# Learned estimates of DFT results for real and hypothetical materials (not calculations)

* BaGe3WN8 (P3m1): ML-r2SCAN+rVV10 elastic shear modulus 58 GPa
* I5 Li4 Na1 (R-3m): ML-r2SCAN, quasi-harmonic to first order direction-averaged linear expansion coefficient α_L(300 K) computed with the r2SCAN functional 37.4 ppm/°C
* amorphous La63Si31Ti6 oxynitride with 8% N: ML-r2SCAN (remark: a learned potential made the glass) predicted bandgap energy with band tails included 3.43 eV
* B2 Cr3(211) surface (P4/mbm): ML-RPBE E_ads of OH (RPBE) -1.01 eV
* Cs3 Eu5 F13 O13 V8 (P4_3): ML-HSE06 predicted band gap 0.04 eV
* Rb3VO3S (P21/m): ML-r2SCAN+rVV10 hole effective mass m_p* 10.7 m_e
* Ce(111) on LiGaO2(100) (β-NaFeO2 structure): ML-r2SCAN+rVV10 with HSE06 band edges E_c − E_F at the interface 0.72 eV
* SrZnSn2As4 (I-4), interstitial Te, in the growth that favours it most: ML-r2SCAN+rVV10 with HSE06 band edges (remark: further charges may be stable) formation energy with the Fermi level at midgap 1.78 eV
* Ag2 Ge1 S2 Te2 Zn1 (Pmn2_1), Co incorporated on the Zn sublattice (Co_{Zn}): ML-HSE06 (remark: further charges may be stable) (0/−) defect level above the top of the valence band 0.99 eV
* Al1 Ga1 S1 Se1 (P6_3mc), pair of Al_Se and Se_Al antisite defects, charge: 0: ML-r2SCAN total energy change on exchanging the positions of two nearby atoms 4.90 eV
* bcc Li(110)/orthorhombic GdAlO3(001) Schottky contact: ML-r2SCAN+rVV10 with HSE06 band edges (remark: this method failed a lab check; 4f levels left out) E_c − E_F at the interface 2.26 eV
* Ag2 Ca1 P9 (Cmc2_1): ML-r2SCAN electron effective mass 1.02 m_e
* Mo1 Nb1(110) surface (Fd-3m): ML-RPBE E_ads of OH (RPBE) -1.27 eV
* AgIn₃P₂Te₂ (P4̄m2), substitutional Nd on the Ag site: ML-HSE06 (remark: further charges may be stable; 4f levels left out) (+/0) defect level above the top of the valence band 0.70 eV
* Ba1 Ge7 Lu6 O24 (I4/mmm): ML-r2SCAN hole effective mass m_p* 4.7 m_e
* ZnBe2Se3 (Cmc21): ML-r2SCAN+rVV10 bulk modulus K 77 GPa
* Co3 Li2 Nb1 O8 (P4_332): ML-HSE06 ion-clamped dielectric constant 4.78
* (ZnO)0.444(Ga2O3)0.176(In2O3)0.131(MgO)0.248 glass: ML-r2SCAN+rVV10 (remark: a learned potential made the glass) E 104 GPa
* Ag3 Rb1 Se6 Te2 Y4 (P-1): ML-r2SCAN+rVV10 bulk modulus K 41.3 GPa
* Fe2 K1 Se3 (Cmcm), B incorporated on the K sublattice (B_{K}): ML-HSE06 (remark: further charges may be stable) (0/−) defect level above the top of the valence band 1.60 eV
* Au(001) on a BaSO4(100) substrate: ML-r2SCAN+rVV10 with HSE06 band edges E_c − E_F at the interface 3.92 eV
* Zn8I2O15 (P-31m): ML-r2SCAN hole effective mass m_p* 2.79 m_e
* CaZnSe2 (I-42d), Ca and Zn on each other's sites, charge: 0: ML-r2SCAN+rVV10 total energy change on exchanging the positions of two nearby atoms 1.12 eV
* Na(110) on a VN(110) substrate: ML-r2SCAN+rVV10 (remark: this method failed a lab check) W_sep 1.54 J m-2
* 1L-SnS2 supported on Al(110): ML-r2SCAN+rVV10 with HSE06 band edges (remark: this method failed a lab check) E_c − E_F at the interface 0.89 eV
* 1L-SnS supported on Ti3C2Cl2: ML-r2SCAN+rVV10 with HSE06 band edges (remark: this method failed a lab check) E_c − E_F at the interface 1.63 eV
* Ga0.3125In0.6875As/Al0.3125In0.6875As heterostructure on In0.5Al0.5As(001): ML-HSE06 with spin–orbit coupling (remark: this method failed a lab check) VBM of In0.6875Ga0.3125As relative to In0.6875Al0.3125As 0.16 eV
* Zr4Pd3Au (Pm), (010) surface: ML-r2SCAN WF 4.02 eV
* GaP/GaAs heterostructure on AlAs(001): ML-HSE06 with spin–orbit coupling (remark: this method failed a lab check) VBM of GaP relative to GaAs -0.27 eV
* Ag5 Pt4 S9 (Cc): ML-r2SCAN intraband plasma frequency 1.36 eV
* β-Al1.25Ga0.75O3/β-Ga2O3 on β-Al0.25In0.25Ga1.5O3(001): an ML model of a dielectric-dependent hybrid with spin–orbit coupling (remark: this method failed a lab check) VBM of β-Al1.25Ga0.75O3 relative to β-Ga2O3 -0.18 eV
* Ir2 Mn1 W1 (P4/mmm): ML-r2SCAN electrical resistivity at 300 K 13.1 micro-ohm cm